Q: What does ML-r2SCAN give for Ca2Sc2Sn2O [I4/mmm]?
A: The K/G is 1.5.

Q: What does ML-r2SCAN give for Fe2CoNi9 [P4/mmm]?
A: The K/G is 2.1.

Q: What does ML-r²SCAN+rVV10 give for lanthanum aluminum selenide (La$_2$AlSe) [Cmcm]?
A: The K/G is 1.9.

Task: estimate the ML-r2SCAN result for intermetallic PtFeGa$_2$ [Cmmm].
Answer: K/G 2.8

Q: What does ML-r2SCAN give for Co$_8$NiSb$_8$Pd$_7$ [C2/m]?
A: The K/G is 2.8.

Q: What does ML-r2SCAN give for intermetallic MgTiPtZn [I$\bar{4}$m2]?
A: The K/G is 2.6.

Q: What does ML-r²SCAN+rVV10 give for Ra$_4$NSe$_2$S [P2/m]?
A: The K/G is 1.9.

Task: estimate the ML-r²SCAN+rVV10 result for intermetallic Ba$_2$PdAuBi$_2$ [P$\bar{6}$m2].
Answer: K/G 2.1

Task: estimate the ML-r2SCAN result for intermetallic Mo$_3$TaCo$_4$ [I4/mmm].
Answer: K/G 2.3

Task: estimate the ML-r2SCAN result for OSe [P42/mmc].
Answer: K/G 3.6

Task: estimate the ML-r²SCAN+rVV10 result for TcC$_4$H$_6$S$_4$ [C2/m].
Answer: K/G 2.0

Task: estimate the ML-r2SCAN result for intermetallic Sr$_3$Au$_4$In$_2$ [C2/m].
Answer: K/G 3.0

Task: estimate the ML-r²SCAN+rVV10 result for Ag$_2$ZnSnSe$_3$S [Cm].
Answer: K/G 3.8

Q: What does ML-r²SCAN+U give for Ba2La2Co4O11 [Cmmm]?
A: The K/G is 1.9.

Task: estimate the ML-r²SCAN+rVV10 result for N19H20O4 [P1].
Answer: K/G 2.6

Task: estimate the ML-r2SCAN result for intermetallic Ti$_2$CoAl$_3$ [R$\bar{3}$m].
Answer: K/G 1.3

Q: What does ML-r²SCAN+rVV10 give for C$_4$H$_7$ClN$_2$Na$_2$O$_4$Se [Imma]?
A: The K/G is 2.3.

Task: estimate the ML-r²SCAN+rVV10 result for Cd2Ag2GeSb [P-6m2].
Answer: K/G 5.1

Q: What does ML-r2SCAN give for Hf4Ni3 [P6/mmm]?
A: The K/G is 3.4.

Task: estimate the ML-r2SCAN result for La$_2$HfAl$_2$Si$_2$Pt [P3m1].
Answer: K/G 1.9

Task: estimate the ML-r2SCAN result for intermetallic CaCoZnAl$_2$ [I4mm].
Answer: K/G 1.8

Q: What does ML-r²SCAN+U give for HoCuO3 [Pnma]?
A: The K/G is 2.1.

Q: What does ML-r²SCAN+rVV10 give for Pb2CaInO [P4/mmm]?
A: The K/G is 3.1.

Task: estimate the ML-r2SCAN result for strontium gallium oxide (Sr$_6$Ga$_3$O) [Cmc2$_1$].
Answer: K/G 1.9

Task: estimate the ML-r2SCAN result for SrNiPt [P4/nmm].
Answer: K/G 2.1

Task: estimate the ML-r2SCAN result for intermetallic Hf$_3$Pt$_2$In$_3$ [P2/m].
Answer: K/G 2.2

Q: What does ML-r²SCAN+rVV10 give for BeGa$_2$S$_2$Se$_2$ [C2]?
A: The K/G is 1.5.

Task: estimate the ML-r2SCAN result for intermetallic TaAu$_3$ [I4/mmm].
Answer: K/G 3.7

Q: What does ML-r2SCAN give for MgSAs [F-43m]?
A: The K/G is 3.0.

Task: estimate the ML-r2SCAN result for Ru2GaCu2 [C2/m].
Answer: K/G 2.7

Task: estimate the ML-r2SCAN result for intermetallic NbNi$_6$Be [Pm$\bar{3}$m].
Answer: K/G 2.2

Task: estimate the ML-r²SCAN+rVV10 result for C$_{16}$H$_{14}$CoN$_4$O$_2$S$_2$ [P$\bar{1}$].
Answer: K/G 2.4